Estimates, from a fitted model

Columns: ML-estimated linear thermal expansion coefficient [10⁻⁶/K]; ML-estimated shear modulus μ [GPa]; ML-estimated melting point [K]; ML-estimated total thermal conductivity [W/(m K)]; ML-estimated volume per atom [Å³]
MnMg₁.₃₂Fe₀.₆₈O₄ (Fd3̄m, #227) = 8 68 1800 5.7 10.51
Ti₀.₉₆Zr₀.₀₄Ge₀.₉₅ = 11 82 1800 5.4 16.14
Pd1 Pt2 = 10 64 1900 66 14.90
Al2 Fe3 Ge3 S12 = 11 26.5 1200 2.0 19.84
TaC₀.₆₉₇₅N₀.₂₃₂₅ = 7.4 204 3700 46 10.97
Sm₁.₉Si₂Mg₁.₁ = 12 57 1800 9 22.5
N3 O10 Sr4 Yb1 = 18 25.6 1200 1.6 14.48
Fe1 Hf3 O7 = 6.2 76 2200 3.2 12.09
Ca2 H1 S5 V1 = 15 17.8 1100 1.3 20.7
Br1 Ca3 K3 O16 Ti6 = 13 62 1700 1.9 13.18
Sc₀.₇₆Hf₀.₂₄P₃ = 10 60 1400 4.5 17.29
CrRbSe2 = 15 28.3 1300 1.8 24.2
Br1 F10 Sb1 Te4 = 25 10.5 590 0.73 19.80
Er2 H9 Rb3 = 22 15.0 950 2.7 17.56
AlAu = 15 42.5 1200 51 16.86
Kr0.62Bi0.38 = 35 6.0 380 6.2 36.6
Bi1 Cr1 O6 S1 (P3̄1c, #163) = 7.8 47.5 1300 2.5 12.58
Co0.92Zn0.08O = 13 66 1700 6.2 9.77
Tb(CuAl)3 = 14 63 1400 47 16.03
Nd₀.₂Ce₀.₈ = 7.5 14.4 890 8 33.6
Hf₀.₀₁Si₀.₉₉Se₂ = 16 7.2 980 4.1 28.4
Pb0.25Sr0.75Zn0.283Nb0.567Ti0.15O3 (P4mm) = 10 56 1700 1.3 13.17
As1 H1 O2 = 30 11.7 450 2.7 12.73
KLi3DyY3S8 = 16 31.1 1700 2.3 21.8